Within ML-r2SCAN meta-GGA, Ca2La3Sb3O14 in R-3m is found to have an equivalent Debye temperature for the first phonon frequency moment of 643 K.
HfAl4Cu2SnS11 in Cc was studied in ML-r2SCAN+rVV10, where its equivalent Debye temperature for the first phonon frequency moment equals 465 K.
Within ML-r2SCAN meta-GGA, HfV6Sn6 in P6/mmm is found to have an equivalent Debye temperature for the first phonon frequency moment of 333 K.
Within ML-r2SCAN meta-GGA, yttrium monotelluride in Fm-3m is found to have an equivalent Debye temperature for the first phonon frequency moment of 202 K.
Mg2TiCrTeOsO12 in C2 was studied in ML-r2SCAN meta-GGA, where its equivalent Debye temperature for the first phonon frequency moment equals 772 K.
ZrSn5Te3O13 in C2221 was studied in ML-r2SCAN meta-GGA, where its equivalent Debye temperature for the first phonon frequency moment equals 572 K.
Within ML-r2SCAN+rVV10, In4Se3N in P63mc is found to have an equivalent Debye temperature for the first phonon frequency moment of 324 K.
Within ML-r2SCAN meta-GGA, Er2O2(GeN2) in P-3m1 is found to have an equivalent Debye temperature for the first phonon frequency moment of 678 K.
Sr4Sb2Te in Pnma was studied in ML-r2SCAN+rVV10, where its equivalent Debye temperature for the first phonon frequency moment equals 185 K.
Within ML-r2SCAN meta-GGA, RuGe in Pm-3m is found to have an equivalent Debye temperature for the first phonon frequency moment of 326 K.
LiSH in P21/m was studied in ML-r2SCAN+rVV10, where its equivalent Debye temperature for the first phonon frequency moment equals 1056 K.
Ag2ZnGeTe2Se2 in C2 was studied in ML-r2SCAN+rVV10, where its equivalent Debye temperature for the first phonon frequency moment equals 236 K.
Cs4CaMgCl8 in Pnma was studied in ML-r2SCAN+rVV10, where its equivalent Debye temperature for the first phonon frequency moment equals 238 K.
Within ML-r2SCAN meta-GGA, Mg4P2O9 in Pbam is found to have an equivalent Debye temperature for the first phonon frequency moment of 940 K.
FAsSe in P1 was studied in ML-r2SCAN meta-GGA, where its equivalent Debye temperature for the first phonon frequency moment equals 356 K.
ZnBe2S3 in Cmc21 was studied in ML-r2SCAN meta-GGA, where its equivalent Debye temperature for the first phonon frequency moment equals 643 K.